Estimated by a model fitted to DFT

{"formula": "monoclinic HfO2", "case": "Na_i defect in the first coordination shell of C occupying one O site", "xc": "ML-HSE06", "binding energy (positive if they attract) (Fermi level at the host's own trapped hole's level) [eV]": -1}
{"formula": "α-CaF2", "case": "single B atom replacing Ca with the Si_Ca substitutional defect as its nearest neighbour", "xc": "estimated HSE06", "binding energy associated with B_Ca(+1) + Si_Ca(+2) → B_Ca–Si_Ca(+3) [eV]": 0.4}
{"formula": "HfZrO4", "sg": "Pc", "case": "B on Zr's site next to La on Hf's site, an ordered alloy", "xc": "ML-predicted HSE06", "fixed-charge binding energy for B_Zr(0) + La_Hf(0) → B_Zr–La_Hf(0) [eV]": 1.68}
{"formula": "β-Ga2O3", "case": "Fe atom occupying a Ga site next to interstitial Na", "xc": "ML-estimated HSE06", "neutral binding energy [eV]": 1.06}
{"formula": "2H-WSe2", "case": "nearest-neighbor pair of a vacant Se site and Na substituting for W", "xc": "estimated HSE06", "binding energy (positive if they attract) (Fermi level at the conduction band's bottom) [eV]": 0.52}
{"formula": "Ge-I", "case": "K replacing a Ge atom next to substitutional Ti on the Ge sublattice", "xc": "surrogate HSE06", "binding energy of the 0 complex [eV]": 0.67}
{"formula": "α-GaN", "case": "nearest-neighbour configuration of one Fe atom in place of a host Ga atom and Ni at a site normally held by Ga", "xc": "ML-HSE06", "binding energy (Fermi level at the valence band's top) [eV]": 0.19}
{"formula": "wurtzite ZnO", "case": "manganese atom at an interstitial site beside chlorine substituting for oxygen", "xc": "ML-predicted HSE06", "binding energy for Cl_O(+1) + Mn_i(+1) → Cl_O–Mn_i(+2) [eV]": -0.72}
{"formula": "wurtzite AlN", "case": "nearest-neighbour configuration of substitutional Al on the N site and the C_N substitutional defect", "xc": "ML-estimated HSE06", "binding energy (positive if they attract) (between neutral defects) [eV]": 2.95}
{"formula": "theta-Al2O3", "sg": "C2/m", "case": "Ti at a site normally held by Al in the first coordination shell of an interstitial K atom", "xc": "ML-HSE06", "binding energy (positive if they attract) (Fermi level at the conduction band's bottom) [eV]": 0.74}
{"formula": "rhombohedral LaAlO3", "case": "Se atom occupying an O site paired with a Si atom occupying an O site", "xc": "estimated HSE06", "binding energy of the 0 complex [eV]": 0.86}
{"formula": "beta-Si3N4", "sg": "P63/m", "case": "empty Si lattice site immediately neighbouring substitutional K on the Si site", "xc": "ML-predicted HSE06", "energy gain upon K_Si(-3) + v_Si(-3) → K_Si–v_Si(-6) [eV]": -1.13}
{"formula": "MgO", "sg": "Fm-3m", "case": "first-neighbour pair formed by Ge substituting for Mg and Be substituting for Mg", "xc": "ML-HSE06", "neutral binding energy [eV]": 0.72}
{"formula": "crystalline InGaZnO4, with Ga and Zn ordered in rows", "case": "Be at a Zn site paired with Fe in place of one Zn atom", "xc": "ML-predicted HSE06", "neutral-state association energy [eV]": 0.1}
{"formula": "bulk 2H-WS2", "case": "C_W-La_W pair", "xc": "surrogate HSE06", "pair binding energy for a Fermi level at the conduction band's bottom [eV]": 0.06}
{"formula": "zinc-blende CdTe", "case": "complex of niobium substituting for cadmium and tungsten replacing a cadmium atom", "xc": "ML-predicted HSE06", "complex binding energy with E_F at mid-gap [eV]": -0.09}
{"formula": "zinc-blende SiGe", "sg": "F-43m", "case": "pair made of arsenic on the silicon site and vanadium on the silicon site, ordered alloy", "xc": "ML-estimated hybrid DFT (HSE06)", "complex binding energy ((As_{Si}–vanadium_{Si})^{×} formed from As_{Si}^{•} + vanadium_{Si}′, isolated defects minus complex) [eV]": 0.37}
{"formula": "ZB GaAs", "case": "K substituting for Ga next to an extra, interstitial Fe atom", "xc": "estimated HSE06", "equilibrium binding energy at mid-gap [eV]": 0.88}
{"formula": "monoclinic ZrO2", "case": "1NN complex of the Sc-on-Zr substitution with a single Ni interstitial", "xc": "ML-predicted HSE06", "defect-pair binding energy for Sc_Zr(-1) + Ni_i(+2) → Sc_Zr–Ni_i(+1) [eV]": 0.75}
{"formula": "4H-SiC", "case": "first-neighbour pair formed by interstitial F and a vacant C site", "xc": "estimated HSE06", "binding energy (attraction positive) for v_C(+1) + F_i(-1) → v_C–F_i(0) [eV]": 2.56}
{"formula": "α-quartz SiO2", "case": "Fe at a site normally held by Si adjacent to one Ag atom in place of a host Si atom", "xc": "ML-HSE06", "binding energy of the complex formed via Ag_Si(-2) + Fe_Si(-1) → Ag_Si–Fe_Si(-3) [eV]": -0.83}
{"formula": "bixbyite In2O3", "sg": "Ia-3", "case": "Na_In-C_i complex", "xc": "surrogate HSE06", "fixed-charge binding energy (q = +2) [eV]": 4.56}
{"formula": "sinoite (Si2N2O)", "case": "1NN complex of W occupying one Si site with In occupying one Si site", "xc": "ML-HSE06", "pair binding energy (In_Si(-1) + W_Si(-2) → In_Si–W_Si(-3)) [eV]": -0.95}
{"formula": "h-BN", "sg": "P63/mmc", "case": "1NN complex of a vacancy left by a missing B atom with the Ba-on-B substitution", "xc": "ML-predicted HSE06", "binding energy of the complex formed via Ba_B(-1) + v_B(-1) → Ba_B–v_B(-2) [eV]": 2.54}